Crystal	Space group	Case	Method	Constant-volume volumetric heat capacity ρc_v [MJ/(m³ K)]
Al1 As1 Co2 Ta2	I-42d, tetragonal	T = 300 K	ML-DFT-r2SCAN	2.44